Learned estimates of DFT results.

With ML-DFT-r2SCAN, we obtain for LiAlO2 (R-3m) (at 300 K) an isotopically pure κ$_{ph}$ of 24.8 W/(m·K).
With ML-DFT-r2SCAN, we obtain for Sr5ZnAg2AsF15 (Pna21) (at 300 K) an isotopically pure κ$_{ph}$ of 0.85 W/(m·K).